compound, symmetry, system, theory, result
Pb₄SeBr₆, Imm2, -, ML-r2SCAN+rVV10, effective mass of a hole (m*h) 1.65 m_0
Rb₂ReCl₄F₂, C2/m, -, ML-r2SCAN+rVV10, effective mass of a hole (m*h) 7.9 m_0
CdAlAsSe, Pmn2₁, carriers: holes, "ML-HSE06 with spin-orbit coupling where it matters, averaged at 300 K, over all directions", direction-averaged hole mass from HSE06 0.53 m_0
C₃H₇CdNO₆, Pna2₁, -, ML-r2SCAN+rVV10, effective mass of a hole (m*h) 7.4 m_0
K₃BiSe₄, Pnma, -, ML-r2SCAN, effective mass of a hole (m*h) 2.82 m_0
Li₂CeBr₄F₂, C2/m, -, ML-r2SCAN+rVV10, effective mass of a hole (m*h) 1.74 m_0
C₉H₁₀Cl₂CuN₂, P1̄, -, ML-r2SCAN+rVV10, effective mass of a hole (m*h) 15.9 m_0
K₂U₂TiO₈F₂, I4₁/amd, -, ML-r2SCAN, effective mass of a hole (m*h) 2.38 m_0